Compound; Space group; Case; Functional; Remark; Result
chromium(110) coating on germanium dioxide (101) (rutile type); -; -; ML-r2SCAN+rVV10 with HSE06 band edges; -; Schottky barrier height for electrons 0.40 eV
ScIr2H; C2/m; -; ML-r2SCAN meta-GGA; -; heat of formation -0.62 eV/atom
Al5BCFe5N8(110) slab; #65; -; ML-r2SCAN meta-GGA; -; WF 4.04 eV
Hg3Ra5Sb(10-1) slab; #14; -; ML-r2SCAN meta-GGA; -; E_ads of OOH (r2SCAN) 1.51 eV
Cu2O5V(011) slab; #14; -; ML-r2SCAN+U+rVV10; -; ionization energy 7.49 eV
amorphous W75Pt20Ca5 oxynitride with 75% N; -; -; ML-r2SCAN+rVV10; a learned potential made the glass; formation energy per atom -0.86 eV/atom
Be4Se4Sr3Ta(11-28) slab; #164; -; ML-r2SCAN meta-GGA; -; WF 2.78 eV
lead(001) coating on monazite-type lanthanum phosphate (001); -; -; ML-r2SCAN+rVV10; this method failed a lab check; interfacial work of separation 0.36 J m⁻²
Si0.6875Ge0.3125/Si0.125Ge0.875 on Si0.0625Ge0.9375(001); -; -; ML-HSE06 + spin-orbit coupling; this method failed a lab check; conduction-band offset (Si0.125Ge0.875 minus Si0.6875Ge0.3125) 0.53 eV
Ca4N12P6S; #217; -; ML-r2SCAN meta-GGA; -; hole effective mass m_p* 3.21 m₀
Si0.86Hf0.14OxNy glass (N/(N+O) = 0.48); -; -; ML-r2SCAN+rVV10; a learned potential made the glass; Young's modulus (Y) 151 GPa
palladium(001) coating on A-type sesquioxide-type lanthanum oxide (0001); -; -; ML-r2SCAN+rVV10; this method failed a lab check; interfacial work of separation 1.36 J m⁻²
1L platinum disulfide in contact with zirconium silicon sulfide; -; -; ML-r2SCAN+rVV10; -; work per unit area to rigidly separate the interface 0.28 J m⁻²
Br9Cd2Cs3Ge; #164; carriers: both; ML-HSE06 with spin-orbit coupling where it matters, averaged at 300 K; -; average hole effective mass (HSE06) 0.57 m₀
CoGeIn2; P4/mmm; (110) surface; ML-r2SCAN meta-GGA; -; WF 4.16 eV
silicon(001) contacted by hafnium nitride; -; -; ML-r2SCAN with HSE06 band edges; this method failed a lab check; Schottky barrier height for electrons 0.49 eV
Co5MnTa2W3; #123; -; ML-r2SCAN meta-GGA; -; predicted energy gap 0.00 eV
amorphous Si25.7B6.3Li4.8O63.2; -; -; ML-r2SCAN with HSE06's shift; "a learned potential made the glass; this method failed a lab check"; predicted band gap energy by the Tauc method 7.60 eV
amorphous silicon-antimony-tellurium-selenium (8 at.% Si, 27 at.% Sb, 41 at.% Te and 24 at.% Se); -; -; an ML model of a learned potential; -; dens. 5.18 g cm⁻³
Al12Fe5Si4Ir4C6; C222; -; ML-r2SCAN meta-GGA; -; B_0 198 GPa
ClOsSe; #160; -; ML-r2SCAN+rVV10; -; average electron effective mass 2.41 m₀
Hf5Sc(111) slab; #8; -; ML-r2SCAN meta-GGA; -; WF 3.64 eV
amorphous cobalt-nickel-zirconium-strontium (60 at.% Co, 19 at.% Ni, 14 at.% Zr and 7 at.% Sr); -; -; ML-r2SCAN meta-GGA; a learned potential made the glass; formation energy per atom 0.02 eV/atom
NbCr2 on ZnTe(110); -; -; ML-r2SCAN meta-GGA; -; interfacial energy 1.08 J m⁻²
amorphous Si18.9Al10.4B4.1Pb3.7O63; -; -; ML-r2SCAN meta-GGA; a learned potential made the glass; static dielectric constant 5.74
ScInSe3; P21/m; In vacancy, in the growth that favours it most; ML-r2SCAN+rVV10 with HSE06 band edges; further charges may be stable; energy of defect formation with the Fermi level at the gap centre 1.17 eV
amorphous SiO2/HfO2 with an oxide layer of 50% V and 50% Y; -; -; ML-r2SCAN meta-GGA; "a learned potential made the glass; this method failed a lab check; the HfO2 is largely crystalline"; threshold-voltage change (ΔV_TH) -0.237 V
BaCu3Ni; #63; -; ML-r2SCAN meta-GGA; -; heat of formation 0.06 eV/atom
In2GeS; I-42d; (101) surface, from the bulk band edges; ML-HSE06 hybrid DFT; -; ionization energy 5.11 eV
amorphous gallium-arsenic-tellurium (9 at.% Ga, 8 at.% As and 83 at.% Te); -; -; an ML model of a learned potential; -; dens. 5.61 g cm⁻³
amorphous Ni65Hf20Mg15 oxide; -; -; ML-r2SCAN+rVV10; a learned potential made the glass; Young's modulus (Y) 119 GPa
Cr2Sn16Te18V; #18; -; ML-r2SCAN+rVV10; -; bare plasma frequency ω_pl 1.02 eV